Estimates from a network trained on simulations (not first-principles results).

* Al(001) on CaWO4(112) (scheelite structure): ML-r²SCAN+rVV10 with HSE06 band edges n-type barrier height 0.84 eV